None of the values below was calculated or measured; each is a machine-learned estimate of what the named method would yield. Some random noise has been added.

According to ML-HSE06, the association energy (neutral defects, positive = bound) for the Mn-Cu pair (Mn_Ga–Cuᵢ) in gallium(III) antimonide-I equals 1.3 eV.
For interstitial Pd next to interstitial Ta in rutile GeO2 (P42/mnm), the pairing energy (isolated defects minus complex) for neutral pair from neutral constituents expected from ML-HSE06 is about 1.97 eV.
Estimated binding energy of the complex for neutral pair from neutral constituents (positive means attraction) for the complex formed by vanadium in an interstitial position and a substitutional Na impurity at the Ga site in GaP (gallium phosphide) (ML-HSE06): 2.9 eV.
With exchange and correlation described by ML-HSE06, the pair binding energy (energy released on pairing) for neutral pair from neutral constituents for N on C's site next to interstitial S in 3C-SiC (F-43m) is 3.1 eV.
The ML-HSE06 number for the Eb (> 0 is attractive) for neutral pair from neutral constituents of a Cd_Al-Au_i pair in B3 AlAs is 1.4 eV.
The ML-HSE06 data give the pair binding energy (energy cost of separating the pair) for neutral pair from neutral constituents for a substitutional arsenic impurity at the gallium site next to an interstitial molybdenum atom in wurtzite GaN (P63mc) as about 1.9 eV.
Checked the ML-HSE06 binding energy Eb (neutral pair from neutral constituents, positive = bound) for a defect pair of Ni at an interstitial site and Ni at an interstitial site in hexagonal boron nitride and got 2.7 eV.
